Learned estimates of DFT results for possibly hypothetical materials (not simulated directly)

ML-r2SCAN+rVV10 with HSE06 band edges predicts that Pm-3m TbHg(110) on R-3c Ga2O3(0001) (remark: this method failed a lab check; 4f levels left out) has an n-SBH of 0.32 eV.
ML-r2SCAN+rVV10 with HSE06 band edges gives P63/mmc AuSn(10-11) on Fm-3m Ar(111) (remark: this method failed a lab check) an n-SBH of 3.80 eV.
ML-r2SCAN+rVV10 with HSE06 band edges predicts that the Cu6Sn5 (001) (C2/c)/PdP2O6 (010) (Pmna) interface (remark: this method failed a lab check) has an n-SBH of 2.02 eV.
ML-r2SCAN+rVV10 with HSE06 band edges gives the Mo (110) (Im-3m)/Ba2PbO4 (001) (I4/mmm) interface (remark: this method failed a lab check) an n-SBH of -0.25 eV.
ML-r2SCAN+rVV10 with HSE06 band edges predicts that the Mn3Ga (001) (I4/mmm)/Ga2O3 (100) (C2/m) interface (remark: this method failed a lab check) has an n-SBH of 0.10 eV.
ML-r2SCAN+rVV10 with HSE06 band edges predicts that the Mo3Ge (100) (Pm-3n)/PtS2 (0001) (P-3m1) interface (remark: this method failed a lab check) has an n-SBH of 0.69 eV.
ML-r2SCAN+rVV10 with HSE06 band edges gives Pm-3m TbZn(111) on R-3m Bi2Te3(0001) (remark: this method failed a lab check; 4f levels left out) an n-SBH of -0.55 eV.
ML-r2SCAN+rVV10 with HSE06 band edges gives the Mo2C (101) (Pbcn)/RuS2 (100) (Pa-3) interface (remark: this method failed a lab check) an n-SBH of 0.15 eV.
ML-r2SCAN+rVV10 with HSE06 band edges gives the NbGe2 (0001) (P6_222)/Y2SiO5 (20-1) (C2/c) interface (remark: this method failed a lab check) an n-SBH of 2.37 eV.
ML-r2SCAN+rVV10 with HSE06 band edges predicts that the Yb (111) (Fm-3m)/TiO2 (101) (I4_1/amd) interface (remark: this method failed a lab check) has an n-SBH of 0.08 eV.
ML-r2SCAN+rVV10 with HSE06 band edges gives the PdCoO2 (01-12) (R-3m)/NaCl (100) (Fm-3m) interface (remark: this method failed a lab check) an n-SBH of 3.24 eV.
ML-r2SCAN+rVV10 with HSE06 band edges gives the Mo2N (100) (I4_1/amd)/TiS3 (001) (P2_1/m) interface (remark: this method failed a lab check) an n-SBH of 0.19 eV.
ML-r2SCAN+rVV10 with HSE06 band edges gives Pm-3m TiIr3(110) on P-43m Cu3TaS4(110) (remark: this method failed a lab check) an n-SBH of 1.37 eV.
ML-r2SCAN+rVV10 with HSE06 band edges gives Pmmn Cu3Al(001) on P-3m1 Ge2Sb2Te5(0001) (remark: this method failed a lab check) an n-SBH of 0.02 eV.
ML-r2SCAN+rVV10 with HSE06 band edges gives the Bi2Ir2O7 (111) (Fd-3m)/Mg4Nb2O9 (0001) (P-3c1) interface (remark: this method failed a lab check) an n-SBH of 1.95 eV.
ML-r2SCAN+rVV10 with HSE06 band edges predicts that the YH2 (111) (Fm-3m)/HfSe2 (0001) (P-3m1) interface (remark: this method failed a lab check) has an n-SBH of 0.20 eV.